Machine-learned estimates follow: all values approximate what the named method would give, and none is a calculation or measurement. Some random noise has been added.

The ML-HSE06 data give the capture energy (drop in energy on adding one neutral interstitial to the neutral cluster) for a vacant site bordered by four Bi in substitutional positions in germanium (Ge) with an extra Ta atom between lattice sites attached as about 0.6 eV.
Density functional theory with ML-r2SCAN+rVV10 puts the work of separation (relaxed, with the impurity staying on whichever surface gives the lower energy) for NiAl(110) deposited over 0.70 ML of Si on MoSi2(001) (remark: this method has passed no lab check, and failed one on pairs that react) at 2.3 J m-2.
Next is Ru(0001) on YVO4(100) with H at 0.21 monolayer coverage where the two meet (remark: this method failed a lab check: a work of adhesion's change between two substrates), where ML-r2SCAN+rVV10 puts the impurity-modified work of separation at about 0.7 J m-2.
The ML-r2SCAN functional places the segregation energy (dopant energy at the best interface site minus that inside the semiconductor) for a substitutional Sn atom at the Ge(110) face beneath a layer of Co (remark: an idealized interface) at -1.0 eV.
Within the ML-r2SCAN approximation, the dopant segregation energy (best interface site relative to the semiconductor interior, negative if the interface is preferred) for Sc at an interstitial site at the junction of Mo3Ga and Si(110) (remark: an idealized interface) takes the value -2.1 eV.
